Estimates, from a fitted model

# ML-estimated elastic constant C11 [GPa]; ML-estimated Debye temperature [K]; ML-estimated thermal conductivity [W/(m K)]
Cs4As3F13: 22 150 0.71
Li5CoCl7: 47 320 1.56
GdSn0.88Ta0.12O3: 180 350 1.56
K2TeF6: 39 230 1.00
antimony(V) fluoride: 35 230 2.57
Eu2Te2O7: 130 310 2.62
cubic Nd2FeO4 [Fd-3m]: 210 380 2.63
NbMn5FeGe6: 270 460 3.12
cubic V0.75Cr0.25 [Im-3m]: 270 400 39.1
In0.78Cu1.22: 140 270 79
Li3CeCl6: 44 270 1.04
CsRbCl2: 37 160 0.92
Cr2AlFe: 250 560 16.3
NbInW2: 340 320 18.6
NaCu3NiF9: 110 370 2.10
rubidium strontium fluoride: 90 290 2.37
YFe3C2: 290 480 6.5
HfIn3: 140 260 49.7
Co6.32H0.8Ru0.0176W0.8624: 290 430 20.5
LaMn2: 80 220 3.41
MnCrI: 66 190 2.89
Cd2IrO4: 220 310 3.74
Ir0.98Au0.02: 565 400 128
Co1.7Pd0.1Sn: 250 340 12.1
RbHgI2: 21 88 0.398
ZrCdBr6: 28 140 0.80
Fe0.78Ni0.22: 170 400 64
MgCu: 90 340 195
Pt0.73Rh0.27: 340 280 62
BaNi13: 210 380 38.7
CsRb2BiBr6: 26 120 0.284
Co3CrSe6: 110 290 1.80